Estimates for ideal, clean interfaces

Calculations on Cmc21 Si2N2O(110) covered by Pm-3m TmTl(110) with estimated r²SCAN+rVV10 (remark: this method failed a lab check: work of separation) yield a work of separation of 2.24 J/m².
With estimated r²SCAN+rVV10, we obtain for Fm-3m PbTe(111) covered by Fm-3m LaH2(111) (remark: this method failed a lab check: work of separation) a work of separation of 1.21 J/m².
With estimated r²SCAN+rVV10, we obtain for Pm-3n W(100) covered by Fm-3m HfN(100) a work of separation of 3.53 J/m².
With estimated r²SCAN+rVV10, we obtain for Ibam SiS2(010) on Fm-3m TbN(100) a work of separation of 0.34 J/m².